FrKBr2 (R-3m, no. 166); ML-r2SCAN+rVV10; formation energy -1.96 eV per atom
LaPtAgGe2 (I4mm, no. 107); ML-DFT-r2SCAN; plasma frequency 4.98 eV